Estimated by a model fitted to DFT

Within ML-HSE06, diffusing Be interstitials [0] in SiGe, ordered as zinc blende (the real alloy is random) is found to have an energy barrier for diffusion (excluding formation) of 0.84 eV.

The Cu interstitial, q = -1 in HfZrO4 (space group Pc) (ordered ferroelectric) was studied in surrogate r2SCAN, where its migration barrier equals 0.91 eV.